# Predictions of a model fitted to DFT

[ML-r2SCAN] Zr5Mg6 (Cmcm), (001) surface: vacuum work function = 3.86 eV
[ML-r2SCAN+rVV10 with HSE06 band edges] Zn(10-10)/MoSi2N4 monolayer contact (remark: this method failed a lab check): n-type barrier height = 0.55 eV
[ML-r2SCAN+U and HSE06] monoclinic V4NiCuO12 (C2): high-frequency dielectric constant ε_∞ = 4.09
[ML-r2SCAN+rVV10 with HSE06 band edges] Fm-3m Pt(100) on R-3m RbDyS2(10-14) (remark: this method failed a lab check; 4f levels left out): n-type barrier height = 1.15 eV